## Mn3Be2Fe6Co9 in Pmmm
ML-hybrid DFT (HSE06) results
estimated band gap: 0.00 eV

## Rb3NbTeO3 in F-43m
ML-hybrid DFT (HSE06) results
estimated band gap: 3.70 eV

## ZnNiFeO4 in P-31m
ML-hybrid DFT (HSE06) results
estimated band gap: 0.20 eV

## In2CdSiS3 in P-3m1
an ML model of an optimally tuned hybrid with spin-orbit coupling results
estimated band gap: 1.15 eV

## Cs6Ba4NbCu3O17 in P-1
ML-HSE06+D3 results
estimated band gap: 2.47 eV

## MnZn3Ga4Fe4Ir4 in P3
ML-hybrid DFT (HSE06) results
estimated band gap: 0.00 eV

## CdMgTe2 in I-42d
ML-GW (G₀W₀@r²SCAN) results
estimated band gap: 2.96 eV

## NiZr2Se4 in Cm
ML-hybrid DFT (HSE06) results
estimated band gap: 0.45 eV

## Ag2MgSnSe4 in P2/m
ML-hybrid DFT (HSE06) results
estimated band gap: 0.00 eV

## CuMg30AlO32 in P4/mmm
ML-hybrid DFT (HSE06) results
estimated band gap: 3.16 eV

## BaCaNiF6 in P-31c
ML-hybrid DFT (HSE06) results
estimated band gap: 6.62 eV

## LiYTh2N4 in P3_112
ML-hybrid DFT (HSE06) results
estimated band gap: 2.01 eV

## InAl3(BO3)4 in C2/c
ML-G0W0 with spin-orbit coupling results
estimated band gap: 7.26 eV

## InBiS in C2/m
ML-GW (G₀W₀@r²SCAN) results
estimated band gap: 1.12 eV

## SrAlH5 in P2_1
ML-GW (G₀W₀@r²SCAN) results
estimated band gap: 4.75 eV

## Er4BSe3 in Cmmm
ML-hybrid DFT (HSE06) results
remark: 4f levels left out
estimated band gap: 0.00 eV

## Cu11Mn13O32 in R3
ML-hybrid DFT (HSE06) results
estimated band gap: 0.42 eV

## Al4Ge4P2O17 in C2/m
ML-DD-RSH-CAM with spin-orbit coupling results
estimated band gap: 6.99 eV

## Al35TaN36 in P3m1
ML-hybrid DFT (HSE06) results
estimated band gap: 1.51 eV

## Mg2CdZnSe4 in I-42m
ML-QSGW results
estimated band gap: 3.86 eV

## Ti12H24N3O12Tb in R3
ML-hybrid DFT (HSE06) results
remark: 4f levels left out
estimated band gap: 1.45 eV

## In2MoO6 in Aea2
ML-hybrid DFT (HSE06) results
estimated band gap: 2.91 eV

## LiLa3Pb2O9 in P2_1/c
ML-hybrid DFT (HSE06) results
estimated band gap: 3.03 eV

## Sr23Ge36 in P-1
ML-hybrid DFT (HSE06) results
estimated band gap: 0.53 eV